Machine-learning estimates, not calculations

zinc-blende GaAs in F-43m, interstitial Fe next to interstitial Li by ML-estimated hybrid DFT (HSE06) -> binding energy (positive if they attract) (Fe_i(0) + Li_i(+1) → Fe_i–Li_i(+1)) 0.14 eV
Ga1 In1 O4 Zn1 in #10, Ca atom occupying a Zn lattice site paired with a Mn atom occupying a Zn lattice site (CaZn–MnZn), atomically ordered alloy by ML-predicted hybrid DFT (HSE06) -> binding energy (positive if they attract) (Ca_Zn(0) + Mn_Zn(+1) → Ca_Zn–Mn_Zn(+1)) 0.18 eV
N2 O1 Si2 in #36, In atom occupying a Si lattice site paired with an O-on-N antisite (InSi–ON) by estimated hybrid DFT (HSE06) (remark: shallow levels aren't counted) -> transition level above valence band (0/-2) 5.3 eV
β-Ga2O3, migration of the Br_{O}–v_{O} pair, q=+1 by ML-hybrid DFT (HSE06) -> migration barrier 3.73 eV
Se1 Zn1, migration of the P_{Se}–v_{Se} pair, q=+1 by ML-predicted DFT (r2SCAN) -> migration barrier 1.7 eV
monoclinic ZrO2 in #14, C atom occupying an O lattice site paired with an In atom occupying a Zr lattice site (CO–InZr) by ML-estimated hybrid DFT (HSE06) -> binding energy (positive if they attract) (C_O(+1) + In_Zr(-1) → C_O–In_Zr(0)) 0.71 eV
cubic Y2O3, Si atom occupying an O lattice site paired with a Zn atom occupying an Y lattice site (SiO–ZnY) by surrogate hybrid DFT (HSE06) -> binding energy (positive if they attract) (Si_O(-2) + Zn_Y(-1) → Si_O–Zn_Y(-3)) 0.81 eV
Al1 As1, migration of the Cl_{As}–v_{As} pair, q=+3 by surrogate hybrid DFT (HSE06) -> migration barrier 2.42 eV
cuprite Cu2O, interstitial Ga diffusion, q=+1 by ML-predicted DFT (r2SCAN) -> migration barrier 0.65 eV
o-HfO2 in #29, Te atom occupying an O lattice site paired with a Zr atom occupying a Hf lattice site (TeO–ZrHf) by ML-estimated hybrid DFT (HSE06) -> binding energy (positive if they attract) (Fermi level at the host's own trapped hole's level) -0.11 eV
cubic diamond (C), substitutional Sn atom paired with F in an interstitial position (Sn_{C}–F_{i}) by ML-hybrid DFT (HSE06) (remark: shallow levels aren't counted) -> transition level above valence band (0/-1) 1 eV
alpha-Al2O3 in #167, Ca atom occupying an Al lattice site paired with a Hf atom occupying an Al lattice site (CaAl–HfAl) by surrogate hybrid DFT (HSE06) -> binding energy (positive if they attract) (Ca_Al(+1) + Hf_Al(+1) → Ca_Al–Hf_Al(+2)) 0.07 eV
β-Si3N4, migration of the Te_{N}–v_{N} pair, q=+2 by ML-DFT (r2SCAN) -> migration barrier 4.95 eV
rutile SnO2 in #136, B atom occupying a Sn lattice site paired with a N atom occupying an O lattice site (BSn–NO) by ML-hybrid DFT (HSE06) -> binding energy (positive if they attract) (Fermi level at the conduction band's bottom) -0.04 eV
4H-SiC, Mo atom occupying a C lattice site paired with a Sn atom occupying a C lattice site (MoC–SnC) by surrogate hybrid DFT (HSE06) -> binding energy (positive if they attract) (Fermi level at mid-gap) 0.23 eV
α-quartz SiO2, interstitial H diffusion, q=-1 by ML-estimated DFT (r2SCAN) -> migration barrier 0.74 eV
zinc-blende SiGe in #216, B atom occupying a Si lattice site paired with Cr in an interstitial position (B_{Si}–Cr_{i}), atomically ordered alloy by surrogate hybrid DFT (HSE06) (remark: shallow levels aren't counted) -> transition level above valence band (+1/0) 0.42 eV
Pt in Fm-3m, Ga migration by the vacancy mechanism, fcc, on Pt's site, paired with a vacancy of Pt by ML-estimated DFT (r2SCAN) -> migration barrier 1.19 eV
Al1 N1, Br atom occupying a N lattice site paired with a Fe atom occupying an Al lattice site (BrN–FeAl) by ML-hybrid DFT (HSE06) -> binding energy (positive if they attract) (Br_N(+2) + Fe_Al(0) → Br_N–Fe_Al(+2)) 0.28 eV
zinc-blende InP in F-43m, Zr on In's site next to interstitial H by ML-hybrid DFT (HSE06) -> binding energy (positive if they attract) (Fermi level at the conduction band's bottom) 0.79 eV
rutile TiO2, Ge atom occupying a Ti lattice site paired with a Mo atom occupying a Ti lattice site (GeTi–MoTi) by surrogate hybrid DFT (HSE06) -> binding energy (positive if they attract) (Fermi level at the host's own trapped hole's level) 0.05 eV
molybdenite (MoS2) in #194, Be atom occupying a Mo lattice site paired with a Cu atom occupying a Mo lattice site (BeMo–CuMo) by ML-estimated hybrid DFT (HSE06) -> binding energy (positive if they attract) (Fermi level at the conduction band's bottom) -1.17 eV
Hf1 O4 Zr1 in #7, Sc atom occupying a Zr lattice site paired with Fe in an interstitial position (Sc_{Zr}–Fe_{i}), atomically ordered alloy by ML-estimated hybrid DFT (HSE06) (remark: shallow levels aren't counted) -> transition level above valence band (+1/0) 2.78 eV
SrTiO3 in I4/mcm, Ni migration by the interstitial mechanism, tetragonal, charge +4 by estimated DFT (r2SCAN) -> migration barrier 2.14 eV
rock-salt TiC, migration of the In_{C}–v_{C} pair by ML-DFT (r2SCAN) -> migration barrier 5.53 eV
wurtzite GaN in P63mc, La on Ga's site next to interstitial H by ML-hybrid DFT (HSE06) -> binding energy (positive if they attract) (La_Ga(0) + H_i(+1) → La_Ga–H_i(+1)) 0.66 eV
zinc-blende ZnS, interstitial Ru diffusion, q=+1 by surrogate DFT (r2SCAN) -> migration barrier 0.76 eV
quartz-type GeO2, Y atom occupying a Ge lattice site paired with Cl in an interstitial position (Y_{Ge}–Cl_{i}) by estimated hybrid DFT (HSE06) -> binding energy (positive if they attract) (Y_Ge(0) + Cl_i(+1) → Y_Ge–Cl_i(+1)) 1.21 eV
GaP in F-43m, N migration by the interstitial mechanism, zinc-blende, charge -3 by ML-predicted hybrid DFT (HSE06) -> migration barrier 1.56 eV
Ge, substitutional Zn atom paired with C in an interstitial position (Zn_{Ge}–C_{i}) by surrogate hybrid DFT (HSE06) -> binding energy (positive if they attract) (Fermi level at the conduction band's bottom) 0.42 eV
rhombohedral LaAlO3 in #167, Ag atom occupying a La lattice site paired with a Mg atom occupying a La lattice site (AgLa–MgLa) by ML-estimated hybrid DFT (HSE06) (remark: shallow levels aren't counted) -> transition level above valence band (+1/0) 0.44 eV
bixbyite In2O3 in Ia-3, P on O's site next to Sb on In's site by surrogate hybrid DFT (HSE06) -> binding energy (positive if they attract) (Fermi level at the host's own trapped hole's level) -2.61 eV